Machine-learning estimates, not calculations

## monoclinic HfO₂ [P2₁/c], complex of Na incorporated on the Hf sublattice and a H interstitial defect
estimated DFT-HSE06 results
E_bind (Na(Hf)× + Hᵢ• -> (Na(Hf)–Hᵢ)•, positive if bound): 0.56 eV

## Si [Fd-3m], Cr migration by the interstitial mechanism, diamond-cubic, charge +1
ML-estimated DFT-HSE06 results
migration barrier: 0.72 eV

## fluorite-type CoSi₂ [Fm3̄m], vacancy-assisted diffusion of substitutional As on Si sites
ML-estimated DFT-r2SCAN results
migration barrier: 1.9 eV

## BN [F-43m], Sn on B's site next to Zn on B's site
surrogate DFT-HSE06 results
E_bind (EF at the CBM, positive if bound): -0.16 eV

## cubic Y₂O₃, complex of Si incorporated on the Y sublattice and a Cl interstitial defect
surrogate DFT-HSE06 results
E_bind (Si(Y)• + Clᵢ× -> (Si(Y)–Clᵢ)•, positive if bound): 0.86 eV

## 4H-SiC [P6₃mc], complex of Sn incorporated on the Si sublattice and a H interstitial defect
ML-estimated DFT-HSE06 results
remark: shallow levels aren't counted
charge-state transition level (+/−) referenced to the VBM: 1.81 eV

## anatase TiO₂ [I4₁/amd], complex of Li incorporated on the Ti sublattice and interstitial O
surrogate DFT-HSE06 results
E_bind (Li(Ti)× + Oᵢ× -> (Li(Ti)–Oᵢ)×, positive if bound): 1.38 eV

## bixbyite In₂O₃, complex of Mo incorporated on the In sublattice and a H interstitial defect
estimated DFT-HSE06 results
remark: shallow levels aren't counted
charge-state transition level (2+/+) referenced to the VBM: 2.59 eV

## fluorite-type CaF₂ [Fm3̄m], vacancy-assisted diffusion of substitutional Sn on Ca sites, 2- charge state
estimated DFT-r2SCAN results
migration barrier: 1.99 eV

## rock-salt ZrN [Fm3̄m], vacancy-assisted diffusion of substitutional Zn on Zr sites
surrogate DFT-r2SCAN results
migration barrier: 3.45 eV

## beta-Ga₂O₃, complex of Zn incorporated on the Ga sublattice and a Na interstitial defect
ML-DFT-HSE06 results
E_bind (Zn(Ga)′ + Naᵢ• -> (Zn(Ga)–Naᵢ)×, positive if bound): 0.72 eV

## β-Si₃N₄ [P6₃/m], complex of O incorporated on the N sublattice and Zn incorporated on the Si sublattice
estimated DFT-HSE06 results
E_bind (neutral pair from neutral constituents, positive if bound): 5.07 eV

## bromellite (BeO), complex of Fe incorporated on the Be sublattice and Mg incorporated on the Be sublattice
estimated DFT-HSE06 results
remark: shallow levels aren't counted
charge-state transition level (−/2−) under the CBM: 1.5 eV

## theta-Al₂O₃, complex of Cu incorporated on the Al sublattice and Ta incorporated on the Al sublattice
ML-predicted DFT-HSE06 results
remark: shallow levels aren't counted
charge-state transition level (−/2−) referenced to the VBM: 6.02 eV

## MgO, complex of Nb incorporated on the Mg sublattice and a vanadium interstitial defect
surrogate DFT-HSE06 results
E_bind (EF at the CBM, positive if bound): 1.75 eV

## zinc-blende ZnSe [F-43m], As on Zn's site next to P on Zn's site
ML-predicted DFT-HSE06 results
E_bind (As(Zn)′ + P(Zn)× -> (As(Zn)–P(Zn))′, positive if bound): 0.43 eV

## Ag, vacancy-assisted diffusion of substitutional Pt on Ag sites
ML-predicted DFT-r2SCAN results
migration barrier: 1.04 eV

## zinc-blende GaAs [F-43m], Hf on Ga's site next to interstitial Cu
ML-estimated DFT-HSE06 results
E_bind (neutral pair from neutral constituents, positive if bound): 0.7 eV

## InP, complex of Al incorporated on the In sublattice and a P-on-In antisite defect
ML-estimated DFT-HSE06 results
E_bind (Al(In)× + P(In)× -> (Al(In)–P(In))×, positive if bound): 0.11 eV

## alpha-quartz SiO₂, complex of Ge incorporated on the Si sublattice and Re incorporated on the Si sublattice
estimated DFT-HSE06 results
E_bind (EF at midgap, positive if bound): 0.05 eV

## HfZrO₄ [Pc], complex of In incorporated on the Hf sublattice and Ti incorporated on the Hf sublattice, ordered alloy
surrogate DFT-HSE06 results
remark: shallow levels aren't counted
charge-state transition level (0/−) under the CBM: 4.85 eV

## argutite (GeO₂), complex of F incorporated on the O sublattice and Sn incorporated on the Ge sublattice
estimated DFT-HSE06 results
E_bind (EF at the VBM, positive if bound): -0.04 eV

## Ge, vacancy-assisted diffusion of substitutional Pd on Ge sites, 1+ charge state
surrogate DFT-r2SCAN results
migration barrier: 0.87 eV

## InGaZnO₄ [P2/m], complex of As incorporated on the In sublattice and Li incorporated on the In sublattice, ordered alloy
estimated DFT-HSE06 results
remark: shallow levels aren't counted
charge-state transition level (+/0) referenced to the VBM: 0.55 eV

## ZnO, complex of C incorporated on the O sublattice and a Li interstitial defect
surrogate DFT-HSE06 results
E_bind (C(O)× + Liᵢ• -> (C(O)–Liᵢ)•, positive if bound): 0.2 eV

## tetragonal SrTiO3 [I4/mcm], Zr on Ti's site next to a vacancy of Sr
ML-DFT-HSE06 results
remark: shallow levels aren't counted
charge-state transition level (+/0) referenced to the VBM: 0.54 eV

## BAs [F-43m], K migration by the vacancy mechanism, zinc-blende, on B's site, paired with a vacancy of B, charge +1
surrogate DFT-HSE06 results
migration barrier: 3.55 eV

## cubic CeO₂, complex of Be incorporated on the Ce sublattice and N incorporated on the O sublattice
ML-predicted DFT-HSE06 results
E_bind (Be(Ce)•• + N(O)••••• -> (Be(Ce)–N(O))•••••••, positive if bound): 2.44 eV

## zinc-blende SiGe [F-43m], interstitial F next to interstitial O, an ordered alloy
ML-estimated DFT-HSE06 results
E_bind (EF at midgap, positive if bound): 0.48 eV

## sinoite (Si₂N₂O), complex of an O-on-N antisite defect and interstitial Si
surrogate DFT-HSE06 results
remark: shallow levels aren't counted
charge-state transition level (3+/2+) under the CBM: 5.31 eV

## rutile SnO₂ [P4₂/mnm], complex of F incorporated on the O sublattice and Mg incorporated on the Sn sublattice
estimated DFT-HSE06 results
E_bind (F(O)• + Mg(Sn)′ -> (F(O)–Mg(Sn))×, positive if bound): 1.17 eV

## tetragonal ZrO₂ [P4₂/nmc], Ar interstitial migration, neutral charge state
ML-predicted DFT-r2SCAN results
migration barrier: 1.28 eV